Output of a DFT surrogate (not simulated directly):

Task: estimate the ML-r2SCAN+rVV10 result for a-Zn0.71In0.16Si0.13O1.21 (remark: a learned potential made the glass).
Answer: mean bond length 1.975 Å